Estimated by a model fitted to DFT

ML-HSE06 gives the V_Si defect and Al on the Si sublattice side by side in α-quartz SiO2 [P3221] (remark: shallow levels aren't counted) a charge transition level (0/-1) below the conduction band minimum of 5.62 eV.
ML-estimated HSE06 gives the first-neighbour pair formed by B substituting for Sn and the Li-on-Sn substitution in rutile SnO2 [P42/mnm] (remark: shallow levels aren't counted) a ε(-3/-4) measured down from the conduction band edge of 0.23 eV.
ML-HSE06 gives one Cl atom in an interstitial position next to a single Be atom replacing Al in wurtzite AlN [P63mc] (remark: shallow levels aren't counted) a charge transition level (+1/0) below the conduction band minimum of 5.11 eV.
surrogate HSE06 gives the Ge_Al-Sn_Al complex in α-Al2O3 [R-3c] (remark: shallow levels aren't counted) a depth of the -2/-4 level below the CBM of 0.18 eV.